Machine-learning estimates, not calculations

Compound; Theory; Remark; Work of separation [J/m^2]
tantalum(110) with a Cu₃Sn(001) overlayer; estimated r2SCAN+rVV10; -; 3.28
Ni₅Ge₃(110) with a cadmium(10-11) overlayer; estimated r2SCAN+rVV10; -; 2.2
barium stannate (110) with a silver(100) overlayer; estimated r2SCAN+rVV10; this method failed a lab check: work of separation; 1.12
TbHg(110) with a CoPt(001) overlayer; estimated r2SCAN+rVV10; -; 3.74
nickel monoaluminide (110) with a SrPd₂(110) overlayer; estimated r2SCAN+rVV10; -; 2.78
orthorhombic perovskite barium titanate (100) with a niobium monoxide (100) overlayer; estimated r2SCAN+rVV10; this method failed a lab check: work of separation; 3.91
CsAgO(110) with a Cu₂MgSiS₄(010) overlayer; estimated r2SCAN+rVV10; -; 0.38
R-3m MoB2(10-14) on P6/mmm TaB2(10-12); estimated r2SCAN+rVV10; -; 3.12